Learned estimates of DFT results for known or invented materials (not calculations).

Within ML-r2SCAN+rVV10, the Ta(100)/VN(100) interface (remark: this method failed a lab check) is found to have a work of separation per unit area of 3.68 J m⁻².

the TiIr₃(100)/PtS(101) interface was studied in ML-r2SCAN+rVV10 (remark: this method failed a lab check), where its work of separation per unit area equals 3.21 J m⁻².